Crystal; Space group; System; Functional; Remark; Ionization potential [eV]
Ca4GeTe5; R-3m; (10-17) surface, from the bulk band edges; ML-HSE06; -; 4.8
Sr2MnMoO6; P1; (-111) surface, from the bulk band edges; ML-r2SCAN+U; -; 4.9
RaSr(CO3)2; P321; (10-12) surface, from the bulk band edges; ML-r2SCAN; -; 5.7
MgP2; Pna2_1; (010) surface, from the bulk band edges; ML-r2SCAN; -; 5.0
Sr3Cr2S6; R-3c; (11-20) surface, from the bulk band edges; ML-r2SCAN; -; 3.6
C18H5; P2/m; (001) surface, from the bulk band edges; ML-HSE06; -; 3.8
AsSbSe2; Pnma; (101) surface, from the bulk band edges; ML-r2SCAN+rVV10; -; 5.0
Lu2Zn3Hg3S10; Cm; (010) surface, from the bulk band edges; ML-HSE06; -; 6.2
RbKTeO4; Ama2; (010) surface, from the bulk band edges; ML-HSE06; -; 6.7
B1 MgO; -; (110) surface, from the bulk band edges; ML-r2SCAN; -; 5.6
Pr2SiO4(GeN2); P-1; (100) surface, from the bulk band edges; ML-r2SCAN; 4f levels left out; 5.4
Li2ZrTe3; C2/m; (40-1) surface, from the bulk band edges; ML-HSE06; -; 5.1
CaMgTe2Se2; R3; (01-15) surface, from the bulk band edges; ML-HSE06; -; 5.6
ZnBeBPN4; I-4; (100) surface, from the bulk band edges; ML-HSE06; -; 7.2
C4H3N3O4; P2_1/c; (001) surface, from the bulk band edges; ML-HSE06; -; 7.7
ordered BeSe0.5S0.5; R-3m; (10-17) surface, from the bulk band edges; ML-HSE06; -; 6.4
inverse spinel NiGa2O4; P4_122; (100) surface, from the bulk band edges; ML-r2SCAN+U; -; 7.0
V4Ga3SbO13; P1; (110) surface, from the bulk band edges; ML-r2SCAN+U; -; 5.3
Li2LuBiTe4; P2/m; (10-1) surface, from the bulk band edges; ML-r2SCAN+rVV10; -; 4.9
YAgSe2; P3m1; (10-12) surface, from the bulk band edges; ML-r2SCAN+rVV10; -; 5.6
Sr2BeP2; Cmc2_1; (130) surface, from the bulk band edges; ML-r2SCAN+rVV10; -; 3.3
AgCuY2S4; I-42m; (102) surface, from the bulk band edges; ML-HSE06; -; 5.8
Y(OH)S; P1; (001) surface, from the bulk band edges; ML-r2SCAN; -; 5.4
Sr3In2P4; Pnnm; (100) surface, from the bulk band edges; ML-HSE06; -; 3.6
YNb3O6; R32; (10-10) surface, from the bulk band edges; ML-HSE06; -; 3.9
LiGeSbF6; P3; (0001) surface, from the bulk band edges; ML-r2SCAN+rVV10; -; 6.8
C6H6NiN8O4; P2_1/c; (10-1) surface, from the bulk band edges; ML-HSE06; -; 7.2
Tl2WO6; P2/c; (100) surface, from the bulk band edges; ML-r2SCAN; -; 7.3
Sc2GaV2O8; C2/m; (110) surface, from the bulk band edges; ML-r2SCAN; -; 4.6
NaNbO3; R-3; (01-12) surface, from the bulk band edges; ML-HSE06; -; 7.3
RuNb2O6; R3; (21-31) surface, from the bulk band edges; ML-r2SCAN; -; 5.7
Ca2RhBr8; C2/m; (20-1) surface, from the bulk band edges; ML-HSE06; -; 7.6